Estimates for ideal, clean interfaces

Crystal, Method, W_sep [J/m²]
P63/mmc PtSb(10-10) deposited on Fm-3m ScAs(100), ML-r2SCAN+rVV10, 0.68